Estimated by a model fitted to DFT

TiSi2(001) (Fddd)/Hf(10-11) (P6_3/mmc) interface
functional: ML-r²SCAN+rVV10
work of separation (WoS): 3.95 J/m^2

Tc(10-11) (P6_3/mmc)/Ni(100) (Fm-3m) interface
functional: ML-r²SCAN+rVV10
work of separation (WoS): 5.24 J/m^2

PdTe(10-10) (P6_3/mmc)/SiO2(01-11) (P3_221) interface
functional: ML-r²SCAN+rVV10
remark: this method failed a lab check: work of separation
work of separation (WoS): 0.49 J/m^2

Mo(110) (Im-3m)/Tl2PtCl6(110) (Fm-3m) interface
functional: ML-r²SCAN+rVV10
remark: this method failed a lab check: work of separation
work of separation (WoS): 1.89 J/m^2

Ni(001) on KMgF3(110) (cubic perovskite structure)
functional: ML-r²SCAN+rVV10
remark: this method failed a lab check: a work of adhesion's change between two substrates
interfacial cleavage energy: 0.65 J/m^2

I4/mmm In(101) on Pm-3m Cu3Au(110)
functional: ML-r²SCAN+rVV10
work of separation (WoS): 2.21 J/m^2

Fm-3m Cu(100) on I4/mmm WSi2(110)
functional: ML-r²SCAN+rVV10
work of separation (WoS): 3.45 J/m^2

TeO3(0001) (R-3c)/Xe(111) (Fm-3m) interface
functional: ML-r²SCAN+rVV10
work of separation (WoS): 0.23 J/m^2